Machine-learning estimates, not calculations

Q: What does ML-estimated r2SCAN give for migration of the iodine interstitial in bixbyite yttrium oxide (1- charge state)?
A: The migration barrier is 1.4 eV.

Q: What does surrogate r2SCAN give for migration of the chlorine interstitial in rock salt magnesium oxide (3+ charge state)?
A: The migration barrier is 1.68 eV.

Q: What does ML-estimated r2SCAN give for Lu migration by the vacancy mechanism in SiC in P63mc (4H, on C's site, paired with a vacancy of C, charge +1)?
A: The migration barrier is 5.96 eV.

Task: estimate the surrogate r2SCAN result for migration of the bismuth interstitial in tetragonal strontium titanate (5+ charge state).
Answer: migration barrier 2.24 eV

Task: estimate the ML-HSE06 result for migration of the gallium interstitial in rhombohedral lithium tantalate (3+ charge state).
Answer: migration barrier 1.89 eV

Task: estimate the estimated r2SCAN result for diffusion of arsenic-site oxygen via arsenic vacancies in zinc blende gallium arsenide (2+ charge state).
Answer: migration barrier 2.39 eV

Task: estimate the ML-HSE06 result for diffusion of lanthanum-site tantalum via lanthanum vacancies in hexagonal lanthanum oxide (1- charge state).
Answer: migration barrier 2.02 eV

Task: estimate the ML-estimated HSE06 result for Hf migration by the interstitial mechanism in Al2O3 in C2/m (θ-phase, charge 0).
Answer: migration barrier 1.29 eV